Estimated by a model fitted to DFT

At the ML-HSE06 level, one N atom in an interstitial position as a nearest neighbour of an interstitial Li atom in HfZrO4 (Pc) (an ordered alloy) (remark: shallow levels aren't counted) shows a 0/-1 ionization level above the VBM of 5.33 eV.
According to ML-estimated HSE06, La at a Ga site next to a Ga vacancy in wurtzite GaN (P63mc) (remark: shallow levels aren't counted) has an energy of the +1/0 transition above the valence band top of 0.93 eV.